Properties predicted by machine learning for known or invented materials (not first-principles results).

[ML-r²SCAN] SrLaHfTlO6 in #156, temperature: 300: κL (avg., isotopically pure, 300 K, r2SCAN-BTE) = 2.7 W/m·K
[ML-r²SCAN] Fe5Rh2Pd3 (10-1) surface in #12: work function = 4.4 eV
[ML-PBEsol] Zr6V in R-3, (11-20) surface: surface energy per unit area = 1.8 J/m2
[ML-r2SCAN+rVV10] MgAgAs-type PrNiBi, temperature: 300: κL (avg., isotopically pure, 300 K, r2SCAN-BTE) = 6 W/m·K